CuGa2AsSe2 (I-4m2), molybdenum-for-gallium substitution
functional: ML-r²SCAN with HSE06 band edges
remark: further charges may be stable
transition level above valence band (+1/0): 0.40 eV

Ba16ScAg4PoRh6 (C2/m)
functional: ML-r2SCAN
bulk modulus: 18.3 GPa

Ba0.5Ca0.5TiO3/LaAl0.5Sc0.5O3 interface on LaScO3(001)
functional: an ML model of a dielectric-dependent hybrid + spin-orbit coupling
remark: this method failed a lab check
electron barrier from the first layer into the second: 2.69 eV

YSiBO5 (P-1)
functional: ML-r2SCAN
electronic permittivity: 3.29

Pu2PON (P4/mmm), (100) surface
functional: ML-r2SCAN
surface energy: 1.04 J/m2

Cs2Mg2InAlTe6 (C2)
functional: ML-r2SCAN
mean lattice thermal conductivity with one isotope of each element at 300 K by the Boltzmann equation in r2SCAN: 0.37 W/(m K)

lapieite (CuNiSbS3), silicon-for-antimony substitution
functional: ML-r²SCAN with HSE06 band edges
remark: further charges may be stable
transition level above valence band (0/-1): 0.62 eV

tetragonal terbium pyrogermanate
functional: ML-r²SCAN+rVV10
shear modulus: 62 GPa

Sc5Pb3/c-BN(001)
functional: ML-r²SCAN with HSE06 band edges
remark: this method failed a lab check
electron barrier: 3.03 eV

V3Pd5 (C2)
functional: ML-r2SCAN
predicted band gap: 0.00 eV

Ca5Ag3/GaP(100)
functional: ML-r2SCAN
interface energy: -1.11 J/m²

La2MgO4 (P4_2/ncm)
functional: ML-r2SCAN
shear modulus: 65 GPa

Ge-Te-As-Se glass (38 at.% Te, 12 at.% As and 8 at.% Se, balance Ge)
functional: an ML model of a learned potential
density: 5.15 g/cm³

Y12Ge5S28 (P1)
functional: ML-r2SCAN
mean electron effective mass: 2.29 m_e

Ta4MoS10 (Cm)
functional: ML-optB86b-vdW
formation energy: -1.09 eV/atom

BiCdVO5 (P2_1/c), bismuth vacancy
functional: ML-HSE06
remark: further charges may be stable
transition level above valence band (+1/0): 1.29 eV

Mg2Si2AsP3 (C2), aluminum-for-magnesium substitution
functional: ML-HSE06
remark: further charges may be stable
transition level above valence band (+1/0): 1.89 eV

KLi2As (Pmmn)
functional: ML-r2SCAN
electronic permittivity: 5.38

Hf2ZrO6 (Pca2_1)
functional: ML-r2SCAN
bulk modulus: 205 GPa

SiMgON glass (23.8 at.% Si, 17.2 at.% Mg, 47.2 at.% O and 11.8 at.% N)
functional: an ML model of a learned potential
density: 2.69 g/cm³

trigonal PtSe2(0001) on rhombohedral LaAlO3(0001)
functional: ML-r²SCAN+rVV10 with HSE06 band edges
remark: this method failed a lab check
electron barrier: 2.78 eV

Ba4PdO6 (R-3c), (11-20) surface
functional: ML-r2SCAN
ionization energy: 3.01 eV

Sc17Ti18N36 (C2/m), (110) surface
functional: ML-r2SCAN
work function: 2.68 eV

PbTiO3/CaZr0.75Sn0.25O3 interface on GdScO3(001)
functional: an ML model of a dielectric-dependent hybrid + spin-orbit coupling
remark: this method failed a lab check
hole barrier from the first layer into the second: 1.65 eV

NaIrS2 (P-3m1), (10-11) surface, from the bulk band edges
functional: ML-HSE06
ionization energy: 4.84 eV

rhodium diphosphide (P2_1/c), nitrogen-for-phosphorus substitution
functional: ML-r²SCAN with HSE06 band edges
remark: further charges may be stable
transition level above valence band (+1/0): 0.21 eV

amorphous HfO2 with an AlSi metal gate
functional: ML-r2SCAN
remark: a learned potential made the glass; this method failed a lab check
effective work function: 3.45 eV

Sb-Te-Ba-Ge glass (38 at.% Te, 12 at.% Ba and 4 at.% Ge, balance Sb)
functional: ML-r²SCAN+rVV10
remark: a learned potential made the glass
Young's modulus: 24.5 GPa

Ba(110)–ZrC(001) (rock salt structure) interface
functional: ML-r²SCAN+rVV10
remark: this method failed a lab check
work of separation: 1.16 J/m²

Na3TaNb2Ga3N9 (P-1), (001) surface, from the bulk band edges
functional: ML-HSE06
ionization energy: 4.63 eV

β-AlGaO3/β-Al0.75In0.25GaO3 interface on β-Al0.75Ga1.25O3(010)
functional: an ML model of a dielectric-dependent hybrid + spin-orbit coupling
remark: this method failed a lab check
hole barrier from the first layer into the second: -0.05 eV

Li3YSe3 (R-3), yttrium vacancy (V_Y) diffusion, ion charge: 2, path: the easiest
functional: ML-HSE06 on a learned potential's paths
migration barrier: 1.61 eV